Estimates for ideal, clean interfaces

Crystal  Theory  Remark  Result
Ge₃N₄(10-10) with a Mo₃B₂(100) overlayer  estimated r²SCAN+rVV10  this method failed a lab check: work of separation  work of separation per unit area 3.5 J m-2
Pb(111) bonded to MoB₂(01−12)  estimated r²SCAN+rVV10  this method has passed no lab check, and failed one on pairs that react  interface separation energy 2 J m-2
monoclinic HfO₂(10-1) with an Au(111) overlayer  estimated r²SCAN+rVV10  this method failed a lab check: work of separation  work of separation per unit area 0.9 J m-2
Sb₂Te₂Se(0001) with a MgB₂(10-10) overlayer  estimated r²SCAN+rVV10  this method failed a lab check: work of separation  work of separation per unit area 0.9 J m-2
IrSi(010) with a Pt₂Ge₃(100) overlayer  estimated r²SCAN+rVV10  -  work of separation per unit area 3.4 J m-2
Ni(111) bonded to Zr-terminated CaZrO₃(010)  estimated r²SCAN+rVV10  this method failed a lab check: a work of adhesion's change between two substrates  interface separation energy 1.6 J m-2
Ag(111) bonded to diamond-type C(110)  estimated r²SCAN+rVV10  this method failed its lab check  interface separation energy 2 J m-2
Ga₂Te₅(101) with a MnAs(10-10) overlayer  estimated r²SCAN+rVV10  this method failed a lab check: work of separation  work of separation per unit area 0.7 J m-2